According to ML-r2SCAN meta-GGA, Sc on AlAs(110) has an interface energy of -1.8 J/m².
At the ML-r2SCAN meta-GGA level, the interface between Sb and AlGaN2(0001) shows an interface energy of 1.3 J/m².